Estimated by a model fitted to DFT

crystal	functional	remark	interface separation energy [J/m²]
Fm-3m HfC(100) on I-42d ZnSnSb2(100)	ML-estimated r²SCAN+rVV10	this method failed a lab check: work of separation	0.94
cubic ScB12 (111) on orthorhombic TcP3 (100)	ML-estimated r²SCAN+rVV10	this method failed a lab check: work of separation	2.94